Crystal	Symmetry	Theory	First (lowest) plasmon energy [eV]
La2In9Ga	P4/mmm	ML-DFT (r2SCAN)	11.6
Ti2CoSbP2Pd2	P-4	ML-DFT (r2SCAN)	18.6
Ni2CuSb	P-6m2	ML-DFT (r2SCAN)	16.5
CaY2In3PdPt	C2/m	ML-DFT (r2SCAN)	12.3
Sr2Au4Ga3Bi	R-3	ML-DFT (r2SCAN)	11.2
BaIr3Ga2	P6/mmm	ML-DFT (r2SCAN)	12.9
RuPtGaAl	Pmmm	ML-DFT (r2SCAN)	21.0
Y3Cr2Sn7	Cmmm	ML-DFT (r2SCAN)	14.1
Zr2RuFe6	R-3	ML-DFT (r2SCAN)	10.6
V5WRu4	P4/mmm	ML-DFT (r2SCAN)	10.9
Ca5La3Y2Sc5Al5	F-43m	ML-DFT (r2SCAN)	11.6
Hf2GeB	P63/mmc	ML-DFT (r2SCAN)	18.7
Sc2Ni2Pd4B	I4/mmm	ML-DFT (r2SCAN)	11.6
SrTi2Ga6PPdAu2	R3m	ML-DFT (r2SCAN)	13.9
AlGaCu6As4	P6_3mc	ML-r2SCAN+rVV10	17.2
Ba9CaCu3Pd4Au11	C2/m	ML-DFT (r2SCAN)	8.2
Sc4Al4Zn7Te	P3m1	ML-DFT (r2SCAN)	14.0
Cr14RhGa	Cmmm	ML-DFT (r2SCAN)	15.8
LaFAsSi	Cmcm	ML-DFT (r2SCAN)	11.6
Ba2Zn4NiTe2Pd8	P4/mmm	ML-DFT (r2SCAN)	11.1
CuMn4S8	F-43m	ML-DFT (r2SCAN)	20.9
Mg6Cr4Sb3Se6O8	Pm	ML-DFT (r2SCAN)	8.3
CaAl16RuRh4	P4/mmm	ML-DFT (r2SCAN)	17.4
SrMnCo2IO10	I4_1md	ML-r2SCAN+U	3.8
SrCaPd2Si2	P-3m1	ML-DFT (r2SCAN)	5.6
BaRh2ZnAl	I-4m2	ML-DFT (r2SCAN)	10.7
BaIr3Ge2	P6/mmm	ML-DFT (r2SCAN)	14.8
Co2ZnGa	Fm-3m	ML-DFT (r2SCAN)	16.8
Y2MnZnNi5S2	P4/mmm	ML-DFT (r2SCAN)	16.0
Sr2Sc4Ge2PtAu	I4mm	ML-DFT (r2SCAN)	12.6
Mg4Zn8In3Pt9	C2/m	ML-DFT (r2SCAN)	13.1
Sc4Ga3SnTeS2	R3m	ML-DFT (r2SCAN)	16.2